Sc contact to AlSb(110); ML-r²SCAN; interfacial energy -1.15 J/m²
ZrB12 on ZnTe(110); ML-r²SCAN; interfacial energy 1.69 J/m²
ZrAs contact to InAs(110); ML-r²SCAN; interfacial energy 0.78 J/m²
CaAl2 contact to Ge(100); ML-r²SCAN; interfacial energy 0.14 J/m²
IrO2 on BP(110); ML-r²SCAN; interfacial energy -2.60 J/m²
PtSn2 contact to diamond(110); ML-r²SCAN; interfacial energy 4.36 J/m²
Pd2Ga contact to ZnSe(110); ML-r²SCAN; interfacial energy 1.11 J/m²
Tl contact to AlGaN2(0001); ML-r²SCAN; interfacial energy 1.60 J/m²
NbS contact to 3C-SiC(110); ML-r²SCAN; interfacial energy 1.83 J/m²
VSi2 contact to H-terminated diamond(110); ML-r²SCAN; interfacial energy 1.31 J/m²
TiCr2 contact to O-terminated diamond(111); ML-r²SCAN; interfacial energy -5.57 J/m²
WC contact to CdS(0001); ML-r²SCAN; interfacial energy 1.66 J/m²
WNi4 contact to Si(111), with interfacial Pd; ML-r²SCAN; interfacial energy -0.67 J/m²
HfGa3 contact to InGaAs2(001); ML-r²SCAN; interfacial energy 0.77 J/m²
MgPd contact to GaN(10-10); ML-r²SCAN; interfacial energy 1.30 J/m²
Co2P on Si(111), with segregated S; ML-r²SCAN; interfacial energy 0.29 J/m²